Surrogate-model predictions

compound; symmetry; system; theory; remark; result
zinc-blende InP; F-43m; substitutional Sr on the In site next to F at an interstitial site; ML-HSE06; -; neutral binding energy 1.18 eV
rutile GeO2; -; substitutional Cu on the Ge site next to the Si-on-Ge substitution; ML-estimated HSE06; -; neutral binding energy 0.32 eV
m-HfO2; -; 1NN complex of the Hf monovacancy with one Si atom in place of a host O atom; surrogate HSE06; -; binding energy for Si_O(+2) + v_Hf(-4) → Si_O–v_Hf(-2) 5.12 eV
zinc-blende GaSb; -; mobile interstitial Si, q = 0; surrogate r2SCAN; -; migration enthalpy 0.67 eV
bulk hexagonal BN; -; B_N substitution paired with Mo in place of one B atom; ML-predicted HSE06; -; binding energy with pair and constituents neutral 3.97 eV
rutile SnO2; -; Ca occupying one Sn site directly beside the Cl-on-O substitution; estimated HSE06; -; reaction energy gain for Ca_Sn(+1) + Cl_O(+2) → Ca_Sn–Cl_O(+3) 1.86 eV
β-Si3N4; -; nearest-neighbour pair of an extra Si atom between lattice sites and the Mn_Si substitutional defect; surrogate HSE06; shallow levels aren't counted; transition level above valence band (+2/+1) 0.52 eV
ZrO2; P42/nmc; Re atom at an interstitial site in the +4 charge state, tetragonal; estimated r2SCAN; -; migration enthalpy 2.63 eV
SiC; P63mc; interstitially diffusing Fe in the +3 charge state, 4H; ML-estimated r2SCAN; -; activation energy for migration 2.79 eV
InGaZnO4; P2/m; tin atom occupying an indium site paired with a Mn_i interstitial, an ordered alloy; surrogate HSE06; -; defect-pair binding energy for Sn_In(+1) + Mn_i(+2) → Sn_In–Mn_i(+3) -0.82 eV
theta-Al2O3; -; Ba on Al's site next to interstitial O; ML-HSE06; shallow levels aren't counted; transition level below conduction band (-1/-3) 2.59 eV
hexagonal La2O3; -; F_O-Sr_La complex; ML-estimated HSE06; shallow levels aren't counted; +1/0 level, VBM-referenced 0.45 eV
fluorite CeO2; -; Ge replacing a Ce atom next to an extra, interstitial H atom; surrogate HSE06; shallow levels aren't counted; +1/-1 thermodynamic level below the CBM 0.63 eV
β-Ga2O3; -; Mo substituting for Ga paired with a single Ga interstitial at nearest-neighbour distance; estimated HSE06; -; binding energy (positive if they attract) (Mo_Ga(+1) + Ga_i(+3) → Mo_Ga–Ga_i(+4)) -0.78 eV
α-quartz SiO2; P3221; nearest-neighbor pair of a K atom at an interstitial site and Be on the Si site; ML-HSE06; -; stabilization energy of the pair in Be_Si(0) + K_i(+1) → Be_Si–K_i(+1) 1.2 eV
rutile TiO2; P42/mnm; Ge on Ti's site next to a vacancy of O; ML-HSE06; -; binding energy (positive if they attract) (Ge_Ti(0) + v_O(+2) → Ge_Ti–v_O(+2)) 0.14 eV
wurtzite GaN; P63mc; Ti at a site normally held by Ga next to Si occupying one Ga site; estimated HSE06; -; Fermi-level-dependent binding energy at mid-gap -0.43 eV
fluorite CaF2; -; first-neighbour pair formed by a single N atom replacing F and the H interstitial; ML-estimated HSE06; shallow levels aren't counted; ε(0/-1) − E_V 3.92 eV
zinc-blende CdTe; -; mobile interstitial N [0]; estimated r2SCAN; -; migration barrier 0.82 eV
zinc-blende AlAs; -; Be_Al substitutional defect immediately neighbouring an interstitial N atom; ML-estimated HSE06; shallow levels aren't counted; E(0/-1) − E_VBM 1 eV
BeO; -; vacancy-assisted F on O sites (with V_O), q = +3, wurtzite; ML-estimated r2SCAN; -; rate-limiting migration barrier 1.89 eV
bixbyite Sc2O3; -; C_Sc substitution paired with Y on the Sc site; estimated HSE06; shallow levels aren't counted; location of ε(+1/-1) above the valence band edge 4.22 eV
zinc-blende GaAs; -; nearest-neighbour configuration of Zn at a site normally held by Ga and W substituting for Ga; estimated HSE06; shallow levels aren't counted; transition level above valence band (+1/0) 0.67 eV
zinc-blende ZnSe; F-43m; cobalt atom at an interstitial site paired with a manganese interstitial; ML-estimated HSE06; -; binding energy associated with Co_i(+1) + Mn_i(+2) → Co_i–Mn_i(+3) -0.54 eV